Properties predicted by machine learning for materials that may not exist (not simulated directly):

Calculations on amorphous In44Ge14Te42 with ML-r2SCAN+rVV10 (remark: a learned potential made the glass) yield an elastic modulus (E) of 33.3 GPa. With ML-HSE06, we obtain for the neutral point defect Va_O in triclinic caesium diuranate (Cs2U2O7) (space group P-1, triclinic) (in the oxygen-rich limit) a ΔE_f of 3.55 eV. Calculations on the In_Si + Si_In antisite pair in monoclinic Ca4In2Si2O11 (space group C2, monoclinic) (charge: 0) with ML-r²SCAN yield an energy cost of swapping two nearby atoms of 2.71 eV. Calculations on cubic Ir3Ge7(110) on top of tetragonal Ga2AsP(112) [zincblende (110)] with ML-r2SCAN+rVV10 (remark: this method failed a lab check) yield a work of separation per unit area of 1.51 J/m². Calculations on P63/mmc MoSe2(0001) on F-43m AlAs(110) with ML-r2SCAN+rVV10 with HSE06 band edges yield a VBM of the film relative to the substrate of 0.39 eV. Calculations on rock-salt TbN(100) deposited on orthorhombic GeS(100), coincidence cell 2 with ML-r2SCAN+rVV10 with HSE06 band edges (remark: 4f levels left out) yield a VBM of the film relative to the substrate of -0.23 eV. With ML-r²SCAN, we obtain for SiO2/HfO2 (amorphous, oxide dipole layer with Ba/Mo = 50/50) (remark: a learned potential made the glass; this method failed a lab check; the HfO2 is largely crystalline) a V_th shift of -0.851 V. Calculations on a (102)-oriented tetragonal Hf3MnPt12 surface (space group P4/mmm, tetragonal) with ML-RPBE yield a sulfur adsorption energy calculated with the RPBE functional of -1.76 eV. With ML-r2SCAN+rVV10, we obtain for the (001) surface of RuN3At2 (space group P-1) an E_vac − E_VBM of 4.94 eV. Calculations on the LaIn0.5Sc0.5O3/Pb0.5Sr0.5ZrO3 interface, pseudomorphic on BaHf0.25Ti0.75O3(001) with an ML model of a dielectric-dependent hybrid+SOC (remark: this method failed a lab check) yield a CBM of the second layer relative to the first layer of -1.44 eV. Calculations on Fm-3m YP(100) on Fd-3m C(110) with ML-r2SCAN+rVV10 (remark: this method failed a lab check) yield a work of separation per unit area of 1.88 J/m². Calculations on tetragonal HfTiTlP2S2 (space group I4mm, tetragonal) with ML-r2SCAN+rVV10 yield an incompressibility of 62 GPa. Calculations on the point defect Cu_i in monoclinic BiIn2GaS6 (space group P21/m, monoclinic) (at the chemical potential limit most favorable to the defect) with ML-r2SCAN+rVV10 with HSE06 band edges (remark: further charges may be stable) yield a formation energy ΔE_f with the Fermi level at the center of the bandgap of 0.38 eV. Calculations on SiO2/HfO2 (amorphous, oxide dipole layer with In/Pm = 50/50) with ML-r²SCAN (remark: a learned potential made the glass; this method failed a lab check; the HfO2 is largely crystalline) yield a V_th shift of -0.360 V. With ML-r²SCAN, we obtain for the amorphous Al2O3–largely disordered SrZr interface (remark: a learned potential made the glass) an unrelaxed work of separation of 3.38 J/m². Calculations on orthorhombic sodium cobalt oxide (NaCoO2) (space group Pna21, orthorhombic) with ML-r²SCAN (remark: without LO-TO splitting) yield a maximum zone-center phonon frequency (no LO-TO splitting) of 693 cm-1.